Machine-learning estimates, not calculations

With ML-predicted r2SCAN+rVV10, we obtain for the Ni<sub>3</sub>N(11-21)/SrMg(110) interface an interfacial work of separation of 2.72 J/m^2. With ML-predicted r2SCAN+rVV10, we obtain for the CoSi(111)/TaC(100) interface an interfacial work of separation of 3.41 J/m^2. Calculations on P63/mmc Tc(0001) on Fm-3m PbSe(111) with ML-predicted r2SCAN+rVV10 (remark: this method failed a lab check: work of separation) yield an interfacial work of separation of 1.35 J/m^2. Calculations on the Si(110)/AlInN<sub>2</sub>(100) [wurtzite (11-20)] interface with ML-predicted r2SCAN+rVV10 yield an interfacial work of separation of 2.5 J/m^2. Calculations on P63/mmc Ta2AlC(0001) on Fm-3m Pt(100) with ML-predicted r2SCAN+rVV10 yield an interfacial work of separation of 6.97 J/m^2. With ML-predicted r2SCAN+rVV10, we obtain for the CoAl(111)/Cu<sub>3</sub>Al(021) interface an interfacial work of separation of 3.76 J/m^2. Calculations on the MnPt(110)/AlGaAs<sub>2</sub>(100) [zincblende (110)] interface with ML-predicted r2SCAN+rVV10 (remark: this method failed a lab check: work of separation) yield an interfacial work of separation of 2.21 J/m^2. With ML-predicted r2SCAN+rVV10, we obtain for the CaH<sub>2</sub>(001)/LaYO<sub>3</sub>(110) interface an interfacial work of separation of 1.22 J/m^2. Calculations on the V(110)/Fe(100) interface with ML-predicted r2SCAN+rVV10 yield an interfacial work of separation of 5.38 J/m^2. Calculations on the MoP(10-11)/ZrPtGe(001) interface with ML-predicted r2SCAN+rVV10 yield an interfacial work of separation of 3.18 J/m^2. Calculations on the TiC(100)/ZrCoBi(100) interface with ML-predicted r2SCAN+rVV10 (remark: this method failed a lab check: work of separation) yield an interfacial work of separation of 2.04 J/m^2. Calculations on the SrMg<sub>2</sub>As<sub>2</sub>(0001)/TlI(010) interface with ML-predicted r2SCAN+rVV10 yield an interfacial work of separation of 0.41 J/m^2. Calculations on the Ru<sub>2</sub>Si(010)/bcc W(110) interface with ML-predicted r2SCAN+rVV10 yield an interfacial work of separation of 5.48 J/m^2. With ML-predicted r2SCAN+rVV10, we obtain for the Ta(110)/HfH<sub>2</sub>(101) interface an interfacial work of separation of 3.78 J/m^2. Calculations on the SrHCl(001)/AgGaS<sub>2</sub>(101) interface with ML-predicted r2SCAN+rVV10 yield an interfacial work of separation of 0.25 J/m^2. Calculations on the CaZnF<sub>4</sub>(001)/Na<sub>2</sub>HgO<sub>2</sub>(001) interface with ML-predicted r2SCAN+rVV10 yield an interfacial work of separation of 0.43 J/m^2. Calculations on the Ti<sub>2</sub>GaN(10-10)/Sr<sub>3</sub>GaN<sub>3</sub>(10-11) interface with ML-predicted r2SCAN+rVV10 (remark: this method failed a lab check: work of separation) yield an interfacial work of separation of 1.35 J/m^2. Calculations on the Pr<sub>2</sub>O<sub>2</sub>S(0001)/TiS<sub>3</sub>(001) interface with ML-predicted r2SCAN+rVV10 yield an interfacial work of separation of 0.52 J/m^2. With ML-predicted r2SCAN+rVV10, we obtain for I41/amd TaBO4(110) on Pnma Cs2S(001) an interfacial work of separation of 0.47 J/m^2. With ML-predicted r2SCAN+rVV10, we obtain for the Re(0001)/hexagonal CdS(0001)B interface (remark: this method failed a lab check: work of separation) an interfacial work of separation of 2.63 J/m^2. With ML-predicted r2SCAN+rVV10, we obtain for the Pt<sub>2</sub>Si(101)/MnIr(112) interface an interfacial work of separation of 3.45 J/m^2. Calculations on the BaPdS<sub>2</sub>(010)/SrMoO<sub>4</sub>(101) interface with ML-predicted r2SCAN+rVV10 yield an interfacial work of separation of 0.89 J/m^2. With ML-predicted r2SCAN+rVV10, we obtain for the Mo<sub>5</sub>Si<sub>3</sub>(101)/WS<sub>2</sub>(0001) interface (remark: this method failed a lab check: work of separation) an interfacial work of separation of 0.99 J/m^2. With ML-predicted r2SCAN+rVV10, we obtain for the AlGaN<sub>2</sub>(100) [wurtzite (11-20)]/CuCrO<sub>2</sub>(01-12) interface an interfacial work of separation of 1.66 J/m^2.